Estimates for ideal, clean interfaces

compound  functional  remark  work of separation W_sep [J/m^2]
TaN(11-20) [P-62m]/Y2BiO2(103) [I4/mmm]  ML-predicted r2SCAN+rVV10  -  1.6
Pd(001) deposited on B-terminated aluminium diboride-structured HfB2(0001)  ML-predicted r2SCAN+rVV10  this method has passed no lab check, and failed one on pairs that react  4.6